orthorhombic Y₂TiO₃(O₂)₂ (space group Cmc2₁) was studied in ML-r2SCAN+rVV10, where its effective hole mass equals 3.18 mₑ.
orthorhombic CaSe₂O₅ (calcium pyroselenite) (space group Pbca) was studied in ML-r2SCAN, where its effective hole mass equals 3.8 mₑ.
Within ML-r2SCAN, orthorhombic Sr₅GeP₂ (space group Pnma) is found to have an effective hole mass of 1.19 mₑ.
tetragonal C₁₆H₂₀Y₄MoN₄O₂₀ (space group I4̄2m) was studied in ML-r2SCAN+rVV10, where its effective hole mass equals 9.8 mₑ.